compound	symmetry	theory	G-modulus [GPa]
Zn5V2Ti4Mg5	P-6m2, No. 187	ML-DFT-r2SCAN	40.9
FeLi5SbTe2	P3m1, No. 156	ML-r2SCAN+rVV10	18.5
Dy2Ti12Zn15Ni3	R3m	ML-DFT-r2SCAN	64
CrInSe	P2_13, No. 198	ML-DFT-r2SCAN	26.5
Rh6VGe	P4/mmm, No. 123	ML-DFT-r2SCAN	130
Co3SiNi6PtW	Pmn2_1, No. 31	ML-DFT-r2SCAN	92
Ca4Nb2O9	P-1	ML-DFT-r2SCAN	68
ZnSnV4B2	P3m1, No. 156	ML-DFT-r2SCAN	97